Output of a DFT surrogate for materials that may not exist (not first-principles results).

Formula	Symmetry	Method	Result
N13H13IO4S	P-1	ML-r2SCAN+rVV10	bandgap calculated with spin–orbit coupling (SOC) 2.2 eV
BaOsIrP2	I-4m2	ML-r2SCAN meta-GGA	Young's modulus 146 GPa